| Compound | Space group | System | Method | Remark | Result |
|---|---|---|---|---|---|
| ZnIn2S4 | I-4 | S vacancy (V_S), Δμ at the growth limit of lowest defect ΔH_f | ML-r2SCAN+rVV10 with HSE06 band edges | further charges may be stable | formation energy with Fermi level in mid gap 1.3 eV |
| MnRh2Se4 | Fd-3m | interstitial Rh (Rh_i), Δμ at the growth limit of lowest defect ΔH_f | ML-r2SCAN with HSE06 band edges | further charges may be stable | formation energy with Fermi level in mid gap 1.9 eV |
| ZrS2 | P-3m1 | U-for-Zr substitution (U_Zr), Δμ at the growth limit of lowest defect ΔH_f | ML-r2SCAN+rVV10 with HSE06 band edges | further charges may be stable | formation energy with Fermi level in mid gap 0.7 eV |
| CsBa2NpO5 | Immm | Np vacancy, in the growth that favours it most | ML-r2SCAN with HSE06 band edges | further charges may be stable | formation energy with Fermi level in mid gap 2.7 eV |
| BaAgScO2Se | Cmcm | Ca-for-Ag substitution (Ca_Ag), Δμ at the growth limit of lowest defect ΔH_f | ML-r2SCAN+rVV10 with HSE06 band edges | further charges may be stable | formation energy with Fermi level in mid gap 2.6 eV |
| GeTa2O7 | P21/c | H interstitial (H_i), Δμ at the growth limit of lowest defect ΔH_f | ML-r2SCAN with HSE06 band edges | further charges may be stable | formation energy with Fermi level in mid gap -0.4 eV |
| Cu2CdGeTe2Se2 | Fmm2 | Mg-for-Cu substitution (Mg_Cu), Δμ at the growth limit of lowest defect ΔH_f | ML-r2SCAN+rVV10 with HSE06 band edges | further charges may be stable | formation energy with Fermi level in mid gap 0.7 eV |
| Sr3W2O9 | C2/c | Nb-for-W substitution (Nb_W), Δμ at the growth limit of lowest defect ΔH_f | ML-r2SCAN with HSE06 band edges | further charges may be stable | formation energy with Fermi level in mid gap 0.7 eV |
| Ga6SrO8 | Fm-3m | Nd-for-Sr substitution (Nd_Sr) | an ML model of the study of a defect (r2SCAN, against HSE06's band edges, with one trapped carrier's self-interaction removed) | further charges may be stable | defect's formation energy in mid-gap, under the growth that favours it -0.3 eV |
| Sr3Ca2O5 | P21/m | Ca vacancy (V_Ca), Δμ at the growth limit of lowest defect ΔH_f | ML-r2SCAN with HSE06 band edges | further charges may be stable | formation energy with Fermi level in mid gap 0.2 eV |
| La3CuSnSe7 | P63 | Fe-for-La substitution (Fe_La), Δμ at the growth limit of lowest defect ΔH_f | ML-r2SCAN+rVV10 with HSE06 band edges | further charges may be stable | formation energy with Fermi level in mid gap 1.4 eV |
| CuZn2InS4 | I-42m | Mg-for-In substitution (Mg_In) | an ML model of the study of a defect (r2SCAN, against HSE06's band edges) | further charges may be stable | defect's formation energy in mid-gap, under the growth that favours it 0.2 eV |